Estimated by a model fitted to DFT

With surrogate r2SCAN+rVV10, we obtain for the cubic TiC(100)/rhombohedral NaTlO₂(10-14) interface (remark: this method failed a lab check: work of separation) a work of interfacial separation of 0.75 J m⁻².
With surrogate r2SCAN+rVV10, we obtain for the tetragonal Sn(100)/tetragonal Ti₅Te₄(110) interface a work of interfacial separation of 0.66 J m⁻².
With surrogate r2SCAN+rVV10, we obtain for the cubic K₂O(111)/hexagonal K₃Sb(10-10) interface a work of interfacial separation of 0.3 J m⁻².
Calculations on the cubic BeS(110)/rhombohedral KLuS₂(0001) interface with surrogate r2SCAN+rVV10 yield a work of interfacial separation of 0.24 J m⁻².
Calculations on the W(110) (Im-3m)/rhombohedral CaCN₂(11-20) interface with surrogate r2SCAN+rVV10 (remark: this method failed a lab check: work of separation) yield a work of interfacial separation of 1.19 J m⁻².
Calculations on the cubic SrTiO₃(110)/cubic SrN₂O₆(110) interface with surrogate r2SCAN+rVV10 yield a work of interfacial separation of 0.68 J m⁻².
Calculations on the orthorhombic Ni₂Si(100)/tetragonal Sr₃Ti₂O₇(001) interface with surrogate r2SCAN+rVV10 (remark: this method failed a lab check: work of separation) yield a work of interfacial separation of 1.24 J m⁻².
With surrogate r2SCAN+rVV10, we obtain for the cubic Al(110)/orthorhombic Sr₃As₄(110) interface (remark: this method failed a lab check: work of separation) a work of interfacial separation of 0.94 J m⁻².
With surrogate r2SCAN+rVV10, we obtain for the hexagonal WC(10-11)/rhombohedral RbTmO₂(10-14) interface (remark: this method failed a lab check: work of separation) a work of interfacial separation of 1.86 J m⁻².
Calculations on P63/mmc Mg(0001) on F-43m GaAs(110) with surrogate r2SCAN+rVV10 (remark: this method failed a lab check: work of separation) yield a work of interfacial separation of 1.11 J m⁻².
Calculations on P63/mmc NbSe2(0001) on I4/mmm ZrH2(101) with surrogate r2SCAN+rVV10 yield a work of interfacial separation of 1.44 J m⁻².
Calculations on the tetragonal MgH₂(110)/cubic LiAlGe(110) interface with surrogate r2SCAN+rVV10 yield a work of interfacial separation of 0.73 J m⁻².
Calculations on Fm-3m Cu(110) on Pm-3m TbHg(110) with surrogate r2SCAN+rVV10 yield a work of interfacial separation of 2.76 J m⁻².
Calculations on C2/m Ni3Sn4(100) on Pmc21 InGaN2(010) [wurtzite (10-10)] with surrogate r2SCAN+rVV10 (remark: this method failed a lab check: work of separation) yield a work of interfacial separation of 2.35 J m⁻².
With surrogate r2SCAN+rVV10, we obtain for the trigonal V₆C₅(0001)/cubic NiSi₂(111) interface a work of interfacial separation of 3.3 J m⁻².
With surrogate r2SCAN+rVV10, we obtain for the cubic FeNi₃(110)/cubic PtAl(100) interface a work of interfacial separation of 3.37 J m⁻².
Calculations on the cubic PtIn₂(110)/cubic TbHg(110) interface with surrogate r2SCAN+rVV10 yield a work of interfacial separation of 2.07 J m⁻².
With surrogate r2SCAN+rVV10, we obtain for the hexagonal BeO(10-10)/rhombohedral TlBiTe₂(0001) interface a work of interfacial separation of 0.32 J m⁻².
With surrogate r2SCAN+rVV10, we obtain for the orthorhombic NiSi(011)/hexagonal Lu(10-10) interface a work of interfacial separation of 3.8 J m⁻².
Calculations on R-3m NaScO2(0001) on Fm-3m ScN(100) with surrogate r2SCAN+rVV10 yield a work of interfacial separation of 0.54 J m⁻².
Calculations on the tetragonal NbIr(110)/cubic CaF₂(110) interface with surrogate r2SCAN+rVV10 (remark: this method failed a lab check: work of separation) yield a work of interfacial separation of 1.28 J m⁻².
Calculations on the cubic TbZn(100)/tetragonal Hf₃Ge₂(110) interface with surrogate r2SCAN+rVV10 yield a work of interfacial separation of 3.3 J m⁻².
With surrogate r2SCAN+rVV10, we obtain for P-62m CaP(10-10) on P31c Si3N4(10-10) a work of interfacial separation of 2.88 J m⁻².
With surrogate r2SCAN+rVV10, we obtain for C2/m SrBi2O4(100) on Fm-3m PbSe(110) a work of interfacial separation of 0.38 J m⁻².